{"compound": "Cu6GaGe", "space_group": "P-6m2", "system": "(0001) surface plane", "method": "ML-DFT (r2SCAN)", "E_surf [J m⁻²]": 1.18}